* NiScP₂ [#129]: ML-r2SCAN heat of formation -0.98 eV atom⁻¹
* W2NiPt3 [Cm], (112) surface: an ML model of the study of adsorption in HSE06 (starting from r²SCAN's structures) HSE06-calculated hydrogen adsorption energy ΔE_H -0.85 eV